Properties predicted by machine learning for known or invented materials (not simulated directly):

When Na2Ti3SnHgO9 in Pmna, No. 53 is calculated with ML-r2SCAN meta-GGA, the low-frequency dielectric constant is 32.4.

We ran ML-r2SCAN and r2SCAN+rVV10 on Li3Ga3GeS8 in P-4, No. 81 and found that its low-frequency dielectric constant is 7.7.

We ran ML-r2SCAN and r2SCAN+rVV10 on Sc2GeS5 in P63/mmc, No. 194 and found that its low-frequency dielectric constant is 12.3.

We ran ML-r2SCAN meta-GGA on YMnAsO in P-1, No. 2 and found that its low-frequency dielectric constant is 19.0.

We ran ML-r2SCAN+rVV10 on ordered SiTe0.5S1.5 in P21/c, No. 14 and found that its low-frequency dielectric constant is 6.18.

When Be2Cd2SiP4 in P-42m, No. 111 is calculated with ML-r2SCAN and r2SCAN+rVV10, the low-frequency dielectric constant is 13.9.

When P29N31 in Cm, No. 8 is calculated with ML-r2SCAN meta-GGA, the low-frequency dielectric constant is 8.0.

When Zn4CdAl2Si3Te14 in P1, No. 1 is calculated with ML-r2SCAN meta-GGA, the low-frequency dielectric constant is 10.8.

When NaYbSiO4 in Pnma is calculated with ML-r2SCAN and HSE06, the low-frequency dielectric constant is 8.1.

When Er2SiO4S in Cmce, No. 64 is calculated with ML-r2SCAN meta-GGA, the low-frequency dielectric constant is 14.5.

When BaAgF6 in P-1 is calculated with ML-r2SCAN and HSE06, the low-frequency dielectric constant is 9.6.

We ran ML-r2SCAN and HSE06 on GeIn2S4 in I-4, No. 82 and found that its low-frequency dielectric constant is 14.1.

We ran ML-r2SCAN+rVV10 and HSE06 on Si2H7LaO8S in P-1, No. 2 and found that its low-frequency dielectric constant is 6.8.

We ran ML-r2SCAN and HSE06 on MgTa2N4 in P63mc, No. 186 and found that its low-frequency dielectric constant is 77.

When AgZn3InS5 in P21 is calculated with ML-r2SCAN+U and PBEsol+U, the low-frequency dielectric constant is 9.3.

When Li9Mn3SnGeO13 in P21212 is calculated with ML-r2SCANh, the low-frequency dielectric constant is 11.8.

We ran ML-r2SCANh on K4GeO4 in P-1 and found that its low-frequency dielectric constant is 7.1.

When TiC2S2O12 in P2/c, No. 13 is calculated with ML-HSE06 hybrid DFT, the low-frequency dielectric constant is 8.7.

We ran ML-r2SCAN meta-GGA on Ag2MgSiSe4 in I-42m, No. 121 and found that its low-frequency dielectric constant is 8.7.

When BaLa4Hf4O15 in P3c1, No. 158 is calculated with ML-r2SCAN meta-GGA, the low-frequency dielectric constant is 35.7.

When Mg3B20 in R3m, No. 160 is calculated with ML-r2SCAN meta-GGA, the low-frequency dielectric constant is 17.9.

We ran ML-r2SCAN meta-GGA on BaMgMo2O8 in I4/mmm and found that its low-frequency dielectric constant is 9.6.

When NaLiAl2Cu2F12 in Pm is calculated with ML-r2SCAN meta-GGA, the low-frequency dielectric constant is 6.9.

We ran ML-r2SCAN+rVV10 on ordered KSn0.5Ge0.5I1.5Br1.5 in R3, No. 146 and found that its low-frequency dielectric constant is 17.7.

When NiGaMoO4 in P-1, No. 2 is calculated with ML-r2SCAN+U and HSE06, the low-frequency dielectric constant is 10.5.

When Ho2Zn(SO4)2(SiO3)2 in P-1 is calculated with ML-r2SCAN meta-GGA, the low-frequency dielectric constant is 8.6.

When ordered SrSe0.5Te0.5 in Pmc21, No. 26 is calculated with ML-r2SCAN and r2SCAN+rVV10, the low-frequency dielectric constant is 10.9.

We ran ML-r2SCAN meta-GGA on Mg2BO2(OH) in Pnma and found that its low-frequency dielectric constant is 7.0.

When In7Te10 in R32, No. 155 is calculated with ML-r2SCAN meta-GGA, the low-frequency dielectric constant is 12.5.

We ran ML-r2SCAN meta-GGA on Mg4In2O7 in P-1, No. 2 and found that its low-frequency dielectric constant is 12.6.

We ran ML-r2SCAN+rVV10 and PBEsol+U on Zn4MnS4Se in I-4, No. 82 and found that its low-frequency dielectric constant is 9.0.

When SrB2O4 in R-3c is calculated with ML-r2SCAN+rVV10, the low-frequency dielectric constant is 6.30.